# ML estimates for known or invented materials (not first-principles results)

Crystal, Symmetry, System, Functional, Result
orthorhombic K5SnAs3 (001) surface, "Pnma, no. 62", -, ML-RPBE, RPBE ΔE_ads(*O) 0.3 eV
tetragonal LaRh3P (112) surface, "I4mm, no. 107", -, ML-r2SCAN, ΔE_ads(NH3) at the r²SCAN level -1.1 eV
monoclinic NiMnS4 (101) surface, "C2/m, no. 12", -, an ML model of the study of adsorption in HSE06 (starting from r²SCAN+rVV10's structures), energy of oxygen adsorption with the Heyd–Scuseria–Ernzerhof (HSE06) functional 1.8 eV
tetragonal Rb8Au5Br (101) surface, "I-4, no. 82", -, ML-r2SCAN, ΔE_Cl* (r2SCAN) -2.3 eV
monoclinic TiNb5C6 (131) surface, "C2/m, no. 12", -, ML-RPBE, "NH2 adsorption energy using the revised PBE functional of Hammer, Hansen and Nørskov 0.0 eV"
PSeCl, P21/c, (10-1) surface, an ML model of the study of adsorption in HSE06 (starting from r²SCAN+rVV10's structures), E_ads of CO (HSE06) 0.0 eV
tetragonal Hf2Ni9Zn (001) surface, "P4/mmm, no. 123", -, ML-RPBE, "OH adsorption energy using the revised PBE functional of Hammer, Hansen and Nørskov -0.3 eV"
cubic Mg4Rh6CuP6 (111) surface, "Im-3m, no. 229", -, an ML model of the study of adsorption in HSE06+D4 (starting from r²SCAN's structures), energy of adsorption of OH from the D4-corrected HSE06 hybrid functional -0.8 eV
cubic Fe2MoAl (110) surface, "Fm-3m, no. 225", -, ML-RPBE, "OH adsorption energy using the revised PBE functional of Hammer, Hansen and Nørskov -0.6 eV"
tetragonal NaLiCaI4 (110) surface, "P4122, no. 91", -, an ML model of the study of adsorption in HSE06+D4 (starting from r²SCAN+rVV10's structures), energy of adsorption of CO from the D4-corrected HSE06 hybrid functional -0.4 eV
orthorhombic TiVO4(OH), "Pnma, no. 62", (100)-oriented surface, ML-RPBE, RPBE ΔE_ads(*Cl) 1.1 eV
orthorhombic ScIrRu (011) surface, "Imma, no. 74", -, ML-RPBE, RPBE ΔE_ads(*H) -0.6 eV
orthorhombic Ag2SnCa2O (010) surface, "Cmc21, no. 36", -, ML-RPBE, "NH2 adsorption energy using the revised PBE functional of Hammer, Hansen and Nørskov -0.3 eV"
rhombohedral Ta4C3 (10-17) surface, "R-3m, no. 166", -, ML-r2SCAN, ΔE_H* (r2SCAN) -1.3 eV
trigonal BiBeTe3 (0001) surface, "P-31m, no. 162", -, an ML model of the study of adsorption in HSE06 (starting from r²SCAN's structures), energy of oxygen adsorption with the Heyd–Scuseria–Ernzerhof (HSE06) functional 1.8 eV
tetragonal WVSi4 (110) surface, "P4/mmm, no. 123", -, ML-RPBE, RPBE ΔE_ads(*H) -0.2 eV
monoclinic Lu4TaAl5 (31-2) surface, "C2/m, no. 12", -, an ML model of the study of adsorption in HSE06 (starting from r²SCAN's structures), energy of oxygen adsorption with the Heyd–Scuseria–Ernzerhof (HSE06) functional -3.0 eV
monoclinic Ga8SnGe3Te4 (001) surface, "P21/c, no. 14", -, an ML model of the study of adsorption in HSE06 (starting from r²SCAN+rVV10's structures), energy of hydrogen adsorption with the Heyd–Scuseria–Ernzerhof (HSE06) functional 0.1 eV
tetragonal Ta6W7InSb2 (115) surface, "P4/mmm, no. 123", -, an ML model of the study of adsorption in HSE06+D4 (starting from r²SCAN+rVV10's structures), HSE06+D4 adsorption energy of hydrogen -1.2 eV
orthorhombic TiVW4ReAl (001) surface, "Pmm2, no. 25", -, ML-RPBE, "OH adsorption energy using the revised PBE functional of Hammer, Hansen and Nørskov -1.3 eV"
monoclinic La8Zn2CoPd (10-2) surface, "C2, no. 5", -, ML-r2SCAN, ΔE_ads(NH3) at the r²SCAN level -0.9 eV
CoAl2Si2, C2/m, (20-1) surface, ML-RPBE, RPBE ΔE_ads(*H) -0.2 eV
monoclinic Ba5V4O14 (001) surface, "C2/m, no. 12", -, an ML model of the study of adsorption in HSE06 (starting from r²SCAN's structures), energy of oxygen adsorption with the Heyd–Scuseria–Ernzerhof (HSE06) functional 1.3 eV
tetragonal Ti4VC4N (301) surface, "I4/m, no. 87", -, ML-RPBE, "CH3 adsorption energy using the revised PBE functional of Hammer, Hansen and Nørskov 0.8 eV"
CdSnP2, I-42d, (102) surface, an ML model of the study of adsorption in HSE06 (starting from r²SCAN+rVV10's structures), E_ads of CO (HSE06) -0.3 eV
trigonal Rh2Bi3 (0001) surface, "P-3m1, no. 164", -, ML-RPBE, "CO adsorption energy using the revised PBE functional of Hammer, Hansen and Nørskov -0.7 eV"
tetragonal Rb2CdSnTe4 (001) surface, "I-42m, no. 121", -, ML-RPBE, RPBE ΔE_ads(*H) 1.2 eV
tetragonal Cu3AlSi2B12 (201) surface, "P42/mmc, no. 131", -, ML-RPBE, RPBE ΔE_ads(*F) -1.4 eV
monoclinic Cs4Ta7Se14 (001) surface, "Pm, no. 6", -, ML-RPBE, RPBE ΔE_ads(*O) 0.7 eV
rhombohedral Cu3Te2 (10-11) surface, "R32, no. 155", -, ML-RPBE, RPBE ΔE_ads(*S) 0.5 eV
tetragonal VPd14Ga (111) surface, "P4/mmm, no. 123", -, ML-r2SCAN, ΔE_H* (r2SCAN) -0.7 eV
MgAg5Al2, I4/mmm, (102) surface, "ML-BEEF-vdW, on RPBE's structures", energy of adsorption E_ad of oxygen at the BEEF-vdW level -0.9 eV